Machine-learning estimates, not calculations

Fe₂B (001)/SrZn₂As₂ (0001) was studied in estimated r2SCAN+rVV10 (remark: this method failed a lab check: work of separation), where its ideal work of separation equals 2.2 J/m2. Within estimated r2SCAN+rVV10, Fm-3m Pd(110) on P-3m1 MgO2H2(0001) (remark: this method failed a lab check: work of separation) is found to have an ideal work of separation of 0.6 J/m2.